Estimated by a model fitted to DFT

P63/mmc Zr(0001) on R-3 CaPtF6(01-12) by ML-r²SCAN+rVV10 (remark: this method failed a lab check: work of separation) -> W_sep 7.21 J/m²
Ni2Si(001) grown on HfC(100) by ML-r²SCAN+rVV10 -> W_sep 2.75 J/m²
LiF(100) grown on CoCr2O4(100) by ML-r²SCAN+rVV10 -> W_sep 0.67 J/m²
NaScO2(10-14) grown on AgGaS2(110) by ML-r²SCAN+rVV10 -> W_sep 0.37 J/m²
Bi(0001) grown on Sb2S3(101) by ML-r²SCAN+rVV10 (remark: this method failed a lab check: work of separation) -> W_sep 0.26 J/m²
ZrB12(110) grown on A15 W(110) by ML-r²SCAN+rVV10 -> W_sep 5.41 J/m²
CsCuO(110) grown on CdTe(110) by ML-r²SCAN+rVV10 -> W_sep 0.24 J/m²
P3121 BiPO4(10-10) on C2/c LuNbO4(110) by ML-r²SCAN+rVV10 -> W_sep 1.15 J/m²
NbPd3(112) grown on RbErS2(10-14) by ML-r²SCAN+rVV10 (remark: this method failed a lab check: work of separation) -> W_sep 1.24 J/m²
CuAu3(110) grown on XeF4(10-2) by ML-r²SCAN+rVV10 (remark: this method failed a lab check: work of separation) -> W_sep 1.96 J/m²
NaScO2(0001) grown on KCl(100) by ML-r²SCAN+rVV10 -> W_sep 0.47 J/m²
PtAl(110) grown on Cr3C2(100) by ML-r²SCAN+rVV10 -> W_sep 3.5 J/m²
RuO2(110) grown on Ba2PdF6(100) by ML-r²SCAN+rVV10 (remark: this method failed a lab check: work of separation) -> W_sep 1.86 J/m²
Im-3m Mo(100) on I41/amd Sn(110) by ML-r²SCAN+rVV10 -> W_sep 3.79 J/m²
TbAs(100) grown on Sr2Nb5O9(001) by ML-r²SCAN+rVV10 -> W_sep 1.79 J/m²
Zr2Si(001) grown on ScAl3(100) by ML-r²SCAN+rVV10 -> W_sep 3.71 J/m²
Cr5B3(101) grown on Ir(100) by ML-r²SCAN+rVV10 -> W_sep 6.29 J/m²
TaP(001) grown on RhSi(111) by ML-r²SCAN+rVV10 -> W_sep 4.84 J/m²
Hf(0001) grown on ScRh3(111) by ML-r²SCAN+rVV10 -> W_sep 5.12 J/m²
TaVO5(100) grown on SnO2(101) by ML-r²SCAN+rVV10 -> W_sep 0.49 J/m²
CdP2(100) grown on Si3Ge(112) [diamond structure (110)] by ML-r²SCAN+rVV10 -> W_sep 1.39 J/m²
RuAl(100) grown on ZrN(100) by ML-r²SCAN+rVV10 -> W_sep 3.88 J/m²
ZrPtGe(001) grown on SrAgP(0001) by ML-r²SCAN+rVV10 (remark: this method failed a lab check: work of separation) -> W_sep 1.85 J/m²
Ba3P4(010) grown on BiOCl(001) by ML-r²SCAN+rVV10 -> W_sep 0.49 J/m²
MoP(10-11) grown on TiAlN2(110) [rock salt (100)] by ML-r²SCAN+rVV10 -> W_sep 2.17 J/m²
CrB4(001) grown on GdAlO3(110) by ML-r²SCAN+rVV10 (remark: this method failed a lab check: work of separation) -> W_sep 2.1 J/m²
W2C(010) grown on Ag(111) by ML-r²SCAN+rVV10 -> W_sep 2.87 J/m²
Ni(111) on TiO2(110) (brookite structure) by ML-r²SCAN+rVV10 (remark: this method failed a lab check: a work of adhesion's change between two substrates) -> W_sep 1.11 J/m²
Li3PO4(110) with an Ir(111) overlayer by ML-r²SCAN+rVV10 (remark: this method failed a lab check: a work of adhesion's change between two substrates) -> W_sep 0.71 J/m²
Fm-3m ZrB12(110) on Fm-3m Ag(110) by ML-r²SCAN+rVV10 -> W_sep 2.42 J/m²
Cr3C2(001) grown on ScAlO3(001) by ML-r²SCAN+rVV10 (remark: this method failed a lab check: work of separation) -> W_sep 2.12 J/m²
HoHg(100) grown on CaS(100) by ML-r²SCAN+rVV10 (remark: this method failed a lab check: work of separation) -> W_sep 1 J/m²